Estimates only: a machine-learned model predicted what each named method would give, and no value below is a calculation or measurement. Some random noise has been added.

In this work, the trapping energy (energy released when the neutral cluster binds one more neutral interstitial) for the vacancy-dopant cluster Ge4V in silicon with one N atom in an interstitial position attached at the ML-estimated HSE06 level is about 3.0 eV.
For germanium containing the S-on-Ge substitution and substitutional Ru on the Ge site as nearest neighbours, we find the ML-estimated HSE06 pair binding energy (neutral charge states, negative if unbound) to be 1.5 eV.
Estimated total cluster binding energy for the vacancy-dopant cluster Ga3BV in germanium (remark: all defects neutral) (ML-estimated HSE06): 1.79 eV.
[ML-estimated HSE06] The neutral-pair binding energy (positive when the pair is more stable than its separate neutral parts) for a pair of adjacent defects in silicon comprising a substitutional Co atom and substitutional Cl is 2.19 eV.
As for the nearest-neighbour configuration of the Sb-on-Si substitution and interstitial Li in Si (Fd-3m), the neutral-pair binding energy (positive when the pair is more stable than its separate neutral parts) with ML-estimated HSE06 comes out at 0.30 eV.
Q: What is the ML-estimated HSE06 attachment energy (one extra neutral interstitial joining a neutral cluster, positive if bound) for interstitial Cl attached to a vacancy with three Be on neighbouring lattice sites in germanium? A: 4.8 eV.
The capture energy (drop in energy on adding one neutral interstitial to the neutral cluster) that ML-estimated HSE06 assigns to the complex formed when a single Zn interstitial joins a monovacancy with three Si substituted in its first shell in Ge (Fd-3m) is 5.2 eV.
Note on the Zn_Ge substitutional defect directly beside a substitutional B atom in Ge (Fd-3m): neutral-state binding energy with ML-estimated HSE06 is 0.2 eV.
Method: ML-estimated HSE06; property: binding energy; structure: the Mg-on-Si substitution with Y occupying one Si site as its nearest neighbour in SiGe, ordered as zinc blende (the real alloy is random) (remark: all defects neutral); value: 0.5 eV.
Within ML-estimated HSE06, the binding energy (energy released when two neutral defects form a neutral pair) for a pair of adjacent defects in Si (Fd-3m) comprising the F interstitial and the Cu_i defect comes to 0.7 eV.
What does ML-estimated HSE06 give for the incremental interstitial binding energy of an extra Co atom between lattice sites attached to the vacancy-dopant cluster Ga4V in germanium (remark: all defects neutral)? 2.5 eV.
With the ML-estimated HSE06 functional, the total binding energy (fully separated minus clustered, neutral charge states throughout) for the AlB3V cluster in silicon works out to 2.7 eV.
With exchange and correlation described by ML-estimated HSE06, the neutral-pair binding energy for Cr substituting for Ge as a nearest neighbour of the Li interstitial in SiGe is 1.7 eV.
Based on ML-estimated HSE06, the binding energy (neutral pair relative to its separate neutral parts, positive if bound) for a single Br atom replacing Si and Zr occupying one Si site side by side in Si (Fd-3m) is estimated at 2.1 eV.
At the ML-estimated HSE06 level, the interstitial trapping energy (energy before capture minus energy after, neutral charge states throughout) for a vacancy with three C on neighbouring lattice sites in germanium with interstitial F attached is 2.4 eV.
Q: What is the ML-estimated HSE06 interstitial trapping energy (energy before capture minus energy after, neutral charge states throughout) for one Zr atom in an interstitial position held at a vacant site bordered by one In in substitutional positions in Si (Fd-3m)? A: 2.5 eV.
Applied to an interstitial H atom adjacent to one Mn atom in an interstitial position in SiGe, ML-estimated HSE06 gives the binding energy (drop in energy from two distant neutral defects to one neutral pair) as 1.4 eV.
